ML-r2SCAN with hybrid band edges predicts that a-HfO$_{1.71}$N$_{0.19}$ on a gallium nitride substrate (remark: a learned potential made the glass; this method failed a lab check) has an electron barrier of 1.59 eV. ML-r2SCAN with hybrid band edges gives a-Pr$_2$O$_3$ on a ML molybdenum disulfide substrate (remark: a learned potential made the glass; this method failed a lab check; 4f levels left out) an electron barrier of 3.48 eV. ML-r2SCAN with hybrid band edges predicts that a-Si$_{0.9}$Al$_{0.1}$O$_{1.67}$Zn$_{0.19}$ on an indium phosphide substrate (remark: a learned potential made the glass; this method failed a lab check) has an electron barrier of 3.52 eV. ML-r2SCAN with hybrid band edges gives a-Si$_{0.9}$Hf$_{0.1}$O$_2$ on a ML molybdenum disulfide substrate (remark: a learned potential made the glass; this method failed a lab check) an electron barrier of 3.13 eV. ML-r2SCAN with hybrid band edges predicts that a-AlO$_{1.09}$N$_{0.27}$ on an indium phosphide substrate (remark: a learned potential made the glass; this method failed a lab check) has an electron barrier of 2.55 eV. ML-r2SCAN with hybrid band edges predicts that a-Nd$_{0.7}$In$_{0.3}$O$_{1.5}$ on a ML tungsten diselenide substrate (remark: a learned potential made the glass; this method failed a lab check; 4f levels left out) has an electron barrier of 1.75 eV. ML-r2SCAN with hybrid band edges gives a-Sc$_{0.9}$Si$_{0.1}$O$_{1.55}$ on a ML tungsten diselenide substrate (remark: a learned potential made the glass; this method failed a lab check) an electron barrier of 2.02 eV. ML-r2SCAN with hybrid band edges, after melting in r2SCAN gives amorphous B0.9Al0.1O1.5 on Si (remark: this method failed a lab check) an electron barrier of 3.52 eV.